Formula  Symmetry  Case  Theory  Result
ZrGa4Ni8Ge4  P-62m  (11-21) surface  ML-r2SCAN  adsorption energy of COOH by r2SCAN -1.76 eV
triclinic Ir<sub>6</sub>Pt<sub>2</sub>Ac<sub>8</sub>IBr<sub>2</sub>  P-1, No. 2  (001) facet  an ML model of the study of adsorption in HSE06+D4 (starting from r²SCAN's structures)  adsorption energy of OH by HSE06+D4 -0.77 eV
orthorhombic NaPdSn  Pnma, No. 62  (010) facet  ML-r2SCAN  adsorption energy of H by r2SCAN -0.21 eV
tetragonal InMgAu<sub>5</sub>  I-4m2, No. 119  (112) facet  an ML model of the study of adsorption in HSE06 (starting from r²SCAN's structures)  adsorption energy of F by HSE06 -0.45 eV
orthorhombic Sr<sub>4</sub>InSb<sub>3</sub>Te  Cmmm, No. 65  (110) facet  an ML model of the study of adsorption in HSE06 (starting from r²SCAN+rVV10's structures)  adsorption energy of S by HSE06 -1.04 eV
CePd₂GaSi  #129  (101) slab  ML-RPBE  adsorption energy of C by RPBE 2.40 eV
orthorhombic Ge<sub>3</sub>Se<sub>5</sub>  Pmmn, No. 59  (010) facet  an ML model of the study of adsorption in HSE06 (starting from r²SCAN+rVV10's structures)  adsorption energy of CO by HSE06 -0.04 eV
tetragonal La<sub>2</sub>PtGa<sub>5</sub>  P4/mmm, No. 123  (221) facet  ML-RPBE  adsorption energy of C by RPBE 2.82 eV
rhombohedral Y<sub>4</sub>Ti<sub>3</sub>TaN<sub>8</sub>  R-3m, No. 166  (01-12) facet  ML-RPBE  adsorption energy of CO by RPBE -0.98 eV
Mn3Ti3S8  R-3m  (0001) surface  ML-RPBE  adsorption energy of H by RPBE 0.15 eV
cubic iron trialuminide  Pm-3m, No. 221  (111) facet  ML-r2SCAN  adsorption energy of O by r2SCAN -1.54 eV
orthorhombic Mg<sub>6</sub>NbO<sub>8</sub>  Cmme, No. 67  (221) facet  ML-r2SCAN  adsorption energy of O by r2SCAN -1.83 eV
tetragonal BaZn<sub>2</sub>F<sub>6</sub>  P4<sub>2</sub>/mnm, No. 136  (110) facet  ML-RPBE  adsorption energy of H by RPBE 1.20 eV
orthorhombic NiAuAl<sub>2</sub>  Pmc2<sub>1</sub>, No. 26  (110) facet  ML-r2SCAN  adsorption energy of F by r2SCAN -1.82 eV
tetragonal SrGaAlTe<sub>4</sub>  P4/nbm, No. 125  (111) facet  ML-RPBE  adsorption energy of CO by RPBE -0.26 eV
rhombohedral AcLa<sub>4</sub>Ta<sub>3</sub>O<sub>3</sub>  R-3, No. 148  (10-10) facet  an ML model of the study of adsorption in HSE06 (starting from r²SCAN+rVV10's structures)  adsorption energy of O by HSE06 -2.89 eV